# Learned estimates of DFT results

Within ML-r2SCAN meta-GGA, Ni3Al/CdTe(110) is found to have an interface energy of 1.28 J/m2.